Estimates, from a fitted model

Key facts about HoYO₃ (#62)
• ML-estimated thermal conductivity λ: 2.7 W/(m K)
Slide 4: Zn₂Ge at a glance
ML-estimated formation enthalpy: -0.12 eV/atom